Estimates for ideal, clean interfaces

[surrogate r2SCAN+rVV10] cubic BN (110)/rhombohedral RbHoO2 (10-14): work of separation = 0.98 J/m²
[surrogate r2SCAN+rVV10] Pm-3m TbMg(100) on I4/mmm Sr3Ti2O7(001) (remark: this method failed a lab check: work of separation): work of separation = 2.34 J/m²
[surrogate r2SCAN+rVV10] cubic Rh (110)/trigonal La2O3 (0001) (remark: this method failed a lab check: work of separation): work of separation = 1.51 J/m²
[surrogate r2SCAN+rVV10] CoAl (110) coating on Ti-terminated Ti5Si3 (0001) (remark: this method has passed no lab check, and failed one on pairs that react): work of separation = 3.12 J/m²
[surrogate r2SCAN+rVV10] cubic Si (110)/cubic GaN (110): work of separation = 2.68 J/m²
[surrogate r2SCAN+rVV10] R-3m SrCN2(11-20) on F-43m GaAs(110): work of separation = 0.8 J/m²
[surrogate r2SCAN+rVV10] cubic Cr3Si (111)/cubic BP (111)A (remark: this method failed a lab check: work of separation): work of separation = 4.17 J/m²
[surrogate r2SCAN+rVV10] hexagonal Pd2Si (0001)/6H SiC (0001)B (remark: this method failed a lab check: work of separation): work of separation = 3.77 J/m²
[surrogate r2SCAN+rVV10] cubic Sc2O3 (110)/trigonal SnSe2 (0001): work of separation = 0.46 J/m²
[surrogate r2SCAN+rVV10] orthorhombic HfSi2 (010)/cubic LuS (100): work of separation = 3.16 J/m²
[surrogate r2SCAN+rVV10] orthorhombic FeSe2 (101)/cubic SrTiO3 (110): work of separation = 0.82 J/m²
[surrogate r2SCAN+rVV10] P6/mmm YSi2(10-10) on I4/mmm SrO2(001) (remark: this method failed a lab check: work of separation): work of separation = 2.73 J/m²
[surrogate r2SCAN+rVV10] Im-3m Ta(110) on I4/mcm Ta2B(001): work of separation = 5.34 J/m²
[surrogate r2SCAN+rVV10] cubic LaSn3 (111)/hexagonal Zr (10-11): work of separation = 2.77 J/m²
[surrogate r2SCAN+rVV10] Al3Sc (111) coating on RuSi (110) (remark: this method has passed no lab check, and failed one on pairs that react): work of separation = 2.98 J/m²
[surrogate r2SCAN+rVV10] orthorhombic Bi2Al4O9 (001)/tetragonal SrO2 (001): work of separation = 0.46 J/m²
[surrogate r2SCAN+rVV10] cubic MgO (100)/orthorhombic Li2PdO2 (001): work of separation = 1.13 J/m²
[surrogate r2SCAN+rVV10] hexagonal ZrTe (11-20)/cubic K (110): work of separation = 0.61 J/m²
[surrogate r2SCAN+rVV10] tetragonal Ta2Se (001)/tetragonal HfSiS (001): work of separation = 0.6 J/m²
[surrogate r2SCAN+rVV10] Li (110) coating on corundum-type In2O3 (01−12) (remark: this method failed a lab check: a work of adhesion's change between two substrates): work of separation = 2.32 J/m²
[surrogate r2SCAN+rVV10] C2/m Ni3Sn4(001) on I4/mcm Co2B(101): work of separation = 3.32 J/m²
[surrogate r2SCAN+rVV10] cubic LaPb3 (100)/cubic Pt (111): work of separation = 3.42 J/m²
[surrogate r2SCAN+rVV10] cubic Co2MnSn (100)/cubic LaMg2 (110): work of separation = 3.16 J/m²
[surrogate r2SCAN+rVV10] tetragonal Zr9S2 (101)/trigonal SiO2 (10-10) (remark: this method failed a lab check: work of separation): work of separation = 3.26 J/m²